Output of a DFT surrogate for known or invented materials (not simulated directly).

With ML-r2SCAN meta-GGA, we obtain for Rh4La2Ge3Si (P-4m2) a modulus of rigidity (G) of 52 GPa.
Calculations on Au2Ag2Ru (C2/m) with ML-r2SCAN meta-GGA yield a modulus of rigidity (G) of 38.1 GPa.
Calculations on C5H8N12O5 (P-1) with ML-r²SCAN+rVV10 yield a modulus of rigidity (G) of 8.2 GPa.
With ML-r²SCAN+rVV10, we obtain for KBi(C2Te4)(SeTe4)·H2Te (P21/c) a modulus of rigidity (G) of 9.1 GPa.
With ML-r²SCAN+rVV10, we obtain for Rh2VTe2 (Pbam) a modulus of rigidity (G) of 31.2 GPa.
Calculations on Lu3Ge2 (P4/mbm) with ML-r2SCAN meta-GGA yield a modulus of rigidity (G) of 56 GPa.
With ML-r2SCAN meta-GGA, we obtain for CsNaBi2Se2S2 (P1) a modulus of rigidity (G) of 13.0 GPa.
With ML-r2SCAN meta-GGA, we obtain for Y3FeO6 (R-3) a modulus of rigidity (G) of 64 GPa.
With ML-r2SCAN meta-GGA, we obtain for InPb2TlS4 (C2/m) a modulus of rigidity (G) of 20.8 GPa.
Calculations on GaYBaS4 (P21/m) with ML-r²SCAN+rVV10 yield a modulus of rigidity (G) of 23.2 GPa.
Calculations on Ru5LaSb (R-3) with ML-r²SCAN+rVV10 yield a modulus of rigidity (G) of 41.8 GPa.
With ML-r2SCAN meta-GGA, we obtain for Fe12Zn2NbLi (C2) a modulus of rigidity (G) of 59 GPa.
With ML-r2SCAN meta-GGA, we obtain for Pd4LaSrGe2 (I4/mmm) a modulus of rigidity (G) of 27.6 GPa.
Calculations on Al2SrSi2O8 (P-3c1) with ML-r2SCAN meta-GGA yield a modulus of rigidity (G) of 44.2 GPa.
With ML-r²SCAN+rVV10, we obtain for NaKGe2F12 (P63/m) a modulus of rigidity (G) of 10.4 GPa.
With ML-r²SCAN+U, we obtain for CoCrB2O6 (R-3) a modulus of rigidity (G) of 136 GPa.
With ML-r2SCAN meta-GGA, we obtain for CoMnB (Pbcm) a modulus of rigidity (G) of 139 GPa.
Calculations on PdRuZr2 (P4/mmm) with ML-r2SCAN meta-GGA yield a modulus of rigidity (G) of 44.8 GPa.
Calculations on Pb4Se3S (R-3m) with ML-r2SCAN meta-GGA yield a modulus of rigidity (G) of 28.5 GPa.
Calculations on Cd5Mg5Nd4 (P4/mbm) with ML-r2SCAN meta-GGA yield a modulus of rigidity (G) of 24.4 GPa.
Calculations on Ga5AgTe8 (P1) with ML-r²SCAN+rVV10 yield a modulus of rigidity (G) of 19.5 GPa.
With ML-r²SCAN+U, we obtain for CeLiRb2F6 (Fm-3m) a modulus of rigidity (G) of 20.5 GPa.
Calculations on Mn21V2C6 (P1) with ML-r2SCAN meta-GGA yield a modulus of rigidity (G) of 88 GPa.
Calculations on BaBr2O6 (C2/c) with ML-r2SCAN meta-GGA yield a modulus of rigidity (G) of 15.1 GPa.